Throughout this document, values are a machine-learned model's estimates of what the named functional would produce, not calculations or measurements. Some random noise has been added.

For a complex of Cr on the Ge site and Y on the Si site (Cr_Ge–Y_Si) in zinc-blende SiGe (long-range-ordered alloy), the Eb for neutral defects (> 0 is attractive) at the ML-estimated HSE06 level of theory is 2.1 eV.
Modelling diamond-cubic germanium (Fd-3m, cubic) containing one Fe atom in an interstitial position attached to the vacancy-dopant cluster C2V with ML-estimated HSE06, one finds that the trap binding energy (last interstitial only, all species neutral, positive if trapped) is 3.7 eV.
In the case of a monovacancy with two Zn and two Te substituted in its first shell in diamond cubic silicon (remark: all defects neutral), the total vacancy-dopant binding energy from ML-estimated HSE06 is 9.7 eV.
Estimated binding energy (positive if they attract) (between neutral defects) for Al on Si's site next to Pd on Si's site in diamond cubic Si (Fd-3m) (ML-estimated HSE06): 0.6 eV.
For the neutral-interstitial binding energy for Mn at an interstitial site attached to a vacant site bordered by four As in substitutional positions in diamond-cubic Ge (Fd-3m), the ML-estimated HSE06 value is 2.9 eV.
